ML-r2SCAN+U shifted to the HSE06 gap predicts that Ba2MoTaO6 in Immm, #71 has a Δn (long-wavelength limit) of 0.042.
ML-r2SCAN shifted to the HSE06 gap predicts that MgSnF6 in C2/m has a Δn (long-wavelength limit) of 0.0096.
ML-r2SCAN+U shifted to the HSE06 gap gives SiNi6MoPbO12 in R3m a Δn (long-wavelength limit) of 0.0211.
ML-r2SCAN shifted to the HSE06 gap predicts that Fr3NaRe6(CN)6O8 in Pmna, #53 has a Δn (long-wavelength limit) of 0.039.
ML-r2SCAN shifted to the HSE06 gap predicts that Sr3ZnON2 in P4/mmm, #123 has a Δn (long-wavelength limit) of 0.38.
ML-r2SCAN+U shifted to the HSE06 gap predicts that Rb2LaCl5F in Pbcn, #60 has a Δn (long-wavelength limit) of 0.135.
ML-r2SCAN+rVV10 shifted to the HSE06 gap gives K2W4O13 in P-3 a Δn (long-wavelength limit) of 0.098.
ML-r2SCAN+U shifted to the HSE06 gap gives Cs2NiGeO4 in Pca21, #29 a Δn (long-wavelength limit) of 0.039.
ML-r2SCAN shifted to the HSE06 gap predicts that K4Cd2GeSn in Amm2, #38 has a Δn (long-wavelength limit) of 0.76.
ML-r2SCAN+U shifted to the HSE06 gap gives K6Ni5F16 in Cmce, #64 a Δn (long-wavelength limit) of 0.0031.
ML-r2SCAN+U shifted to the HSE06 gap gives AlCrRe2O8 in P2/c, #13 a Δn (long-wavelength limit) of 0.38.
ML-r2SCAN shifted to the HSE06 gap gives PbSrLaNbO6 in P222 a Δn (long-wavelength limit) of 0.0156.
ML-r2SCAN+U shifted to the HSE06 gap predicts that CoAs2O6 in C2/m, #12 has a Δn (long-wavelength limit) of 0.078.
ML-r2SCAN shifted to the HSE06 gap predicts that Ag2SeO4 in C2 has a Δn (long-wavelength limit) of 0.040.
ML-r2SCAN+rVV10 shifted to the HSE06 gap gives Cs2Bi2ZnSe5 in Pnma, #62 a Δn (long-wavelength limit) of 0.269.
ML-r2SCAN+rVV10 shifted to the HSE06 gap gives C15H14BrNO4 in P1, #1 a Δn (long-wavelength limit) of 0.255.
ML-r2SCAN shifted to the HSE06 gap + spin-orbit coupling gives Ca2BiH in P4/nmm, #129 a Δn (long-wavelength limit) of 0.041.
ML-r2SCAN+rVV10 shifted to the HSE06 gap predicts that MnP4O6Cl10 in P-1, #2 has a Δn (long-wavelength limit) of 0.050.
ML-r2SCAN shifted to the HSE06 gap gives Sr2LaScO5 in P21212, #18 a Δn (long-wavelength limit) of 0.028.
ML-r2SCAN+rVV10 shifted to the HSE06 gap gives LaAg3P2S8 in C2/c, #15 a Δn (long-wavelength limit) of 0.083.
ML-r2SCAN+rVV10 shifted to the HSE06 gap predicts that Ca2SnTe3 in Immm has a Δn (long-wavelength limit) of 0.76.
ML-r2SCAN+rVV10 shifted to the HSE06 gap predicts that Ca3Hf2PaBr18 in Pmc21, #26 has a Δn (long-wavelength limit) of 0.030.
ML-r2SCAN+rVV10 shifted to the HSE06 gap gives CsInICl2 in I4/mmm a Δn (long-wavelength limit) of 0.32.
ML-r2SCAN+rVV10 shifted to the HSE06 gap gives C10H12ClBrO3 in P21, #4 a Δn (long-wavelength limit) of 0.137.
ML-r2SCAN shifted to the HSE06 gap predicts that LiGa2AgB2O7 in P321 has a Δn (long-wavelength limit) of 0.034.
ML-r2SCAN+rVV10 shifted to the HSE06 gap gives P2Sb2Se3 in P-1, #2 a Δn (long-wavelength limit) of 0.59.
ML-r2SCAN shifted to the HSE06 gap gives Sn2OF2 in P42/nmc, #137 a Δn (long-wavelength limit) of 0.040.
ML-r2SCAN+rVV10 shifted to the HSE06 gap gives IrOF2 in Pca21 a Δn (long-wavelength limit) of 0.98.
ML-r2SCAN+rVV10 shifted to the HSE06 gap predicts that BiTeAt in P21/m, #11 has a Δn (long-wavelength limit) of 0.36.
ML-r2SCAN shifted to the HSE06 gap gives LiScTeS in R3m, #160 a Δn (long-wavelength limit) of 0.28.
ML-r2SCAN shifted to the HSE06 gap + spin-orbit coupling gives PbAtBr2 in C2/m, #12 a Δn (long-wavelength limit) of 0.67.
ML-r2SCAN+rVV10 shifted to the HSE06 gap predicts that In5Ag3Pb3S12 in I-42d, #122 has a Δn (long-wavelength limit) of 0.0244.